{"formula": "lithium potassium tungstate", "sg": "Cc", "case": "neutral missing Li atom, at the Li-rich extreme", "xc": "ML-r2SCAN", "defect formation energy [eV]": 6.11}